# Machine-learning estimates for possibly hypothetical materials

When Cu2 Ga1 Sn1 (I$\bar{4}$2d) is calculated with ML-r2SCAN, the mean interband ε2 from 800 to 2500 nm is 44.4.

We ran ML-r2SCAN on Ag3 Ba2 Pd4 Pt5 Si4 (I4/mmm) and found that its mean interband ε2 from 800 to 2500 nm is 30.3.

When La2AlSn3 (Cm) is calculated with ML-r2SCAN, the mean interband ε2 from 800 to 2500 nm is 37.6.

When Al2 Ca1 Ir2 Y1 (P4mm) is calculated with ML-r2SCAN, the mean interband ε2 from 800 to 2500 nm is 26.4.

We ran ML-r2SCAN on As1 Fe1 O1 Sr1 (P4/nmm) and found that its mean interband ε2 from 800 to 2500 nm is 5.2.

When La2Rh4Zn3 (Cmce) is calculated with ML-r2SCAN, the mean interband ε2 from 800 to 2500 nm is 39.8.

When Au7 Fe1 Mo1 Pt12 Rh3 (Cm) is calculated with ML-r2SCAN, the mean interband ε2 from 800 to 2500 nm is 75.3.

When Nb3 W1 Zr2 (R$\bar{3}$m) is calculated with ML-r2SCAN, the mean interband ε2 from 800 to 2500 nm is 45.2.

We ran ML-r2SCAN on Mg3 Sc1 Si4 Sr1 (Pm) and found that its mean interband ε2 from 800 to 2500 nm is 17.8.

When Nd2PuGa6Ir2Au4 (R-3m) is calculated with ML-r2SCAN, the mean interband ε2 from 800 to 2500 nm is 39.5.

We ran ML-r2SCAN on RhGa2Sn (Cmcm) and found that its mean interband ε2 from 800 to 2500 nm is 38.5.

We ran ML-r2SCAN on Ge3 Mg1 Nb2 Rh4 (P$\bar{4}$m2) and found that its mean interband ε2 from 800 to 2500 nm is 33.3.

When B2 Hf1 Ir2 Mo2 (C2) is calculated with ML-r2SCAN, the mean interband ε2 from 800 to 2500 nm is 41.0.

When Au3 Rb1 Rh1 Y1 (Cmcm) is calculated with ML-r2SCAN, the mean interband ε2 from 800 to 2500 nm is 21.8.

When PtMn3Rh4 (P4/mmm) is calculated with ML-r2SCAN, the mean interband ε2 from 800 to 2500 nm is 55.6.

We ran ML-r2SCAN on Fe2 Mg9 Ta1 (P4/mmm) and found that its mean interband ε2 from 800 to 2500 nm is 42.1.

When Bi1 Pd5 Sc6 (Immm) is calculated with ML-r2SCAN, the mean interband ε2 from 800 to 2500 nm is 29.9.

We ran ML-r2SCAN on Mg2 Pt3 Sc3 (P6$_3$/mcm) and found that its mean interband ε2 from 800 to 2500 nm is 46.2.

We ran ML-r2SCAN on Mn2TiCu3 (P4mm) and found that its mean interband ε2 from 800 to 2500 nm is 25.8.

When Al4 Bi1 La2 Zn1 (P$\bar{3}$m1) is calculated with ML-r2SCAN, the mean interband ε2 from 800 to 2500 nm is 37.7.

We ran ML-r2SCAN on Ti5RhPt4 (P4/mmm) and found that its mean interband ε2 from 800 to 2500 nm is 35.2.

When Cu2 Ru1 Zr3 (P$\bar{3}$m1) is calculated with ML-r2SCAN, the mean interband ε2 from 800 to 2500 nm is 45.7.

We ran ML-r2SCAN on Hf1 Ir2 Ru1 Sn2 (I4/mmm) and found that its mean interband ε2 from 800 to 2500 nm is 24.1.

When Hf5Ga (Cmmm) is calculated with ML-r2SCAN, the mean interband ε2 from 800 to 2500 nm is 48.8.